Estimated by a model fitted to DFT

ML-predicted r2SCAN+rVV10 run on hexagonal MoN(10-10)/tetragonal PaAs2(001) junction finished: W_sep = 2.1 J/m^2
ML-predicted r2SCAN+rVV10 run on P6/mmm YSi2(11-20) on Pm-3n Mo3Ga(111) finished: W_sep = 3.72 J/m^2
ML-predicted r2SCAN+rVV10 run on orthorhombic RuB2(110)/hexagonal Zr3Al3C5(0001) junction finished: W_sep = 2.84 J/m^2
ML-predicted r2SCAN+rVV10 run on cubic Ta3Al2C(100)/fcc Pd(111) junction finished: W_sep = 4.78 J/m^2